compound; symmetry; system; method; remark; result
Ca2Ir4AuGe3 (calcium iridium gold germanide); P-4m2; -; ML-DFT-r2SCAN; -; compression modulus 151 GPa
amorphous SiO2/HfO2 with an oxide layer of Th, at 3.6×10¹⁴ cations/cm²; -; -; ML-DFT-r2SCAN; "a learned potential made the glass; this method failed a lab check; the HfO2 is largely crystalline"; shift in threshold voltage -0.413 V
Li2NiBr4 (lithium nickel bromide); I-4; -; ML-r2SCAN+rVV10; -; electron effective mass m* 9.8 mₑ
HgZnSeS; R3m; -; ML-r2SCAN+rVV10; -; predicted VBM–CBM gap 0.47 eV
Ga14.4Zn12.8Sn12.8O60 glass; -; -; ML-DFT-r2SCAN; a learned potential made the glass; dielectric constant κ (static) 13.5
Mg2GaTaN4 (magnesium gallium tantalum nitride); Cm; Zn replacing Ta (Zn_Ta); ML-r2SCAN with HSE06 band edges; further charges may be stable; trap level E_t − E_v (+1/0) 0.64 eV
In0.3125Ga0.6875As0.4375P0.5625/In0.375Ga0.625As0.4375P0.5625, (001) orientation, at the in-plane lattice constant of GaAs0.25P0.75; -; -; ML-HSE06+SOC; this method failed a lab check; CBO (second layer − the first layer) -0.05 eV
SrSm2O4; Fd-3m; at 300 K; ML-r2SCAN+rVV10; -; isotope-pure lattice thermal conductivity (LTC) 11.8 W m⁻¹ K⁻¹
Pu-Ni-In compound PuNi2In; Pmma; (111) facet; an ML model of the study of adsorption in HSE06 (starting from r2SCAN's structures); -; E_ad of N using HSE06 -0.80 eV
Nb16.8Ti13.7O69.5 glass; -; -; ML-DFT-r2SCAN; a learned potential made the glass; dielectric constant κ (static) 27.7
β-Al1.25In0.25Ga0.5O3/β-(AlxIn1−x)2O3 (x = 0.75), (001) orientation, at the in-plane lattice constant of β-Al0.75Ga1.25O3; -; -; an ML model of a dielectric-dependent hybrid+SOC; this method failed a lab check; VBO (first layer − the second layer) 0.00 eV
Hf-Ag-Cu-Zn compound HfAgCuZn; F-43m; -; ML-DFT-r2SCAN; -; E_f -0.08 eV per atom